Output of a DFT surrogate for real and hypothetical materials

We ran ML-HSE06 + SOC on the Ga<sub>0.0625</sub>Al<sub>0.9375</sub>As/In<sub>0.375</sub>Al<sub>0.0625</sub>Ga<sub>0.5625</sub>P interface (substrate: AlAs(001)) (remark: this method failed a lab check) and found that its CBM of In<sub>0.375</sub>Al<sub>0.0625</sub>Ga<sub>0.5625</sub>P relative to Al<sub>0.9375</sub>Ga<sub>0.0625</sub>As is 0.10 eV.

When a ScRh<sub>3</sub> contact on CdS (0001) is calculated with ML-r²SCAN, the interface energy is -0.37 J/m².

We ran ML-r²SCAN+U, with PBEsol+U's ε∞ on Cs<sub>5</sub>Mn<sub>3</sub>Sb<sub>2</sub>O<sub>10</sub> (P6<sub>3</sub>mc) and found that its static ε<sub>r</sub> is 9.5.

When MgZnFe5As (Cm) is calculated with ML-GGA-PBEsol, the ΔE<sub>f</sub> is 0.00 eV/atom.

We ran ML-r²SCAN+U on a neutral magnesium vacancy (Vac<sub>Mg</sub>) in MgV<sub>2</sub>O<sub>6</sub> (magnesium metavanadate) (P-1) (Mg-rich) and found that its ΔE<sub>f</sub> is 9.70 eV.

When Sc<sub>2</sub>Nb<sub>3</sub>MgN<sub>6</sub> (P6<sub>3</sub>/mcm) is calculated with ML-GGA-PBEsol, the rigidity modulus is 192 GPa.

We ran ML-HSE06 + SOC on the CdTe/AlSb<sub>0.75</sub>As<sub>0.25</sub> interface (substrate: GaSb(001)) (remark: this method failed a lab check) and found that its VBM of CdTe relative to AlAs<sub>0.25</sub>Sb<sub>0.75</sub> is -0.10 eV.

We ran ML-r²SCAN+rVV10 on Ce(111) on ScPO4(100) (zircon structure) (remark: this method failed a lab check) and found that its separation work is 1.12 J/m².

We ran ML-r²SCAN on Tl in Co at 850 K and found that its ΔG<sub>seg</sub> at grain boundaries is -0.91 eV.

We ran ML-r²SCAN on the La<sub>8</sub>SnBi<sub>5</sub> (1 0 1) surface (I-4) and found that its specific surface energy is 0.81 J/m².

We ran an ML model of the study of a defect (r²SCAN+rVV10, against HSE06's band edges) on Cl on Te's site in Al2TeSe2 (I41md) (remark: further charges may be stable) and found that its ΔH<sub>f</sub> of the defect at E<sub>F</sub> = E<sub>VBM</sub> + E<sub>g</sub>/2 in its most favorable growth limit is 1.47 eV.

We ran ML-r²SCAN on KY<sub>2</sub>F<sub>7</sub> (R-3m) and found that its ΔE<sub>f</sub> is -3.92 eV/atom.

When a film of Ag<sub>3</sub>Nb on amorphous HfSiO<sub>4</sub> is calculated with ML-r²SCAN (remark: a learned potential made the glass), the unrelaxed W<sub>sep</sub> is 0.36 J/m².

When amorphous Si0.9B0.1O1.95 on 4H-SiC is calculated with ML-r²SCAN with hybrid band edges (remark: a learned potential made the glass; this method failed a lab check), the conduction band discontinuity (Si<sub>0.9</sub>B<sub>0.1</sub>O<sub>1.95</sub> relative to 4H-SiC) is 3.19 eV.

When the Ca (111)–LiYF<sub>4</sub> (112) interface is calculated with ML-r²SCAN+rVV10 (remark: this method failed a lab check), the separation work is 0.62 J/m².

When P63/mmc Ti2GaN(0001) on I41/amd Sn(100) is calculated with ML-r²SCAN+rVV10 (remark: this method failed a lab check), the ideal work of separation (W<sub>sep</sub>) is 3.34 J/m².